Estimated by a model fitted to DFT

Hf on Al's site next to La on Al's site in theta-Al2O3 (C2/m) was studied in ML-predicted HSE, where its pair binding energy (Hf_Al^1- + La_Al^0 → (Hf_Al–La_Al)^1-, positive if bound) equals 0.56 eV. The copper–lithium complex (Cu_Hf–Li_Hf) in ferroelectric orthorhombic hafnium(IV) oxide was studied in ML-estimated HSE, where its pair binding energy (Cu_Hf^1- + Li_Hf^1- → (Cu_Hf–Li_Hf)^2-, positive if bound) equals 1.3 eV. The nitrogen–lithium complex (N_Si–Li_i) in 4H-carborundum was studied in ML-HSE (remark: shallow levels aren't counted), where its (2+/1+) double donor level above the valence band equals 1.1 eV. Within estimated HSE, the carbon–niobium complex (C_Zr–Nb_Zr) in monoclinic zirconium(IV) oxide is found to have a pair binding energy (C_Zr^0 + Nb_Zr^1+ → (C_Zr–Nb_Zr)^1+, positive if bound) of 0.5 eV. Lu migration by the vacancy mechanism in GaN (P63mc) (wurtzite, on Ga's site, paired with a vacancy of Ga, charge -3) was studied in ML-estimated HSE, where its migration barrier equals 2.53 eV. Within surrogate HSE, the fluorine–iodine complex (F_O–I_O) in α-quartz silicon(IV) oxide (remark: shallow levels aren't counted) is found to have a (2+/0) transition level above the valence band of 3.83 eV. A pair made of a manganese interstitial defect and a vanadium interstitial defect in c-elemental silicon was studied in ML-predicted HSE, where its pair binding energy (Mn_i^0 + vanadium_i^0 → (Mn_i–vanadium_i)^0, positive if bound) equals 1.29 eV.